Read every value below as a machine-learned estimate of what the stated method would give, not as a calculation or measurement. Some random noise has been added.

ML-predicted r²SCAN puts the segregation energy (dopant energy at the best interface site minus that inside the semiconductor) for phosphorus on the Ge sublattice at the interface between titanium monosilicide (FeB type) and germanium(110) (remark: an idealized interface) at -2.3 eV.
For the relaxed work of adhesion of the osmium(0001)/PdCoO2(01-12) stack with a sheet density of 5.8e14 manganese atoms per cm² between the layers (remark: this method has passed no lab check, and failed one on pairs that react), ML-predicted r2SCAN+rVV10 yields 2.3 J/m².
According to ML-predicted HSE06, the full dissociation energy (cost of separating the cluster into a vacancy and individual dopants, all neutral) for the GeBe2V cluster in diamond cubic elemental silicon (Fd-3m) equals 3.5 eV.
Estimated best-site segregation energy for the niobium diboride/germanium(001) interface with interstitial titanium (remark: an idealized interface) (ML-predicted r²SCAN): -3.09 eV.
Estimated film-substrate work of separation (including relaxation, with the impurity remaining on the surface where it is more stable) for the copper(001)/polar orthorhombic hafnia-type hafnium oxide (110) interface after the addition of 6.8 atoms of titanium per square nanometre (remark: not checked against measurements) (ML-predicted r²SCAN): about 2.7 J/m².
Within ML-predicted r2SCAN+rVV10, the work of separation (relaxed, with the impurity staying on whichever surface gives the lower energy) for beryllium(0001)/Nb-terminated niobium diboride (0001) with a sheet density of 6.9e14 oxygen atoms per cm² between film and substrate (remark: this method has passed no lab check, and failed one on pairs that react) comes to 2.7 J/m².
For a substitutional bismuth atom at the plane of contact between Nb3Ga2 (relaxed from COD 1523839) and silicon(110) (remark: an idealized interface), ML-predicted r²SCAN gives the best-site segregation energy as about -0.9 eV.
Modelling a complex of Cl at the As position and Zr at the Al position (ClAs–ZrAl) in zinc-blende aluminum arsenide (F-43m) with ML-predicted HSE06, one finds that the complex binding energy for neutral defects (energy cost of separating the pair) is 1.04 eV.
If ML-predicted HSE06 is used for the complex formed by a H substitutional on Se and interstitial C (H(Se)–C(i)) in 2H-WSe2, the resulting complex binding energy (neutral defects, positive means attraction) is 3.5 eV.
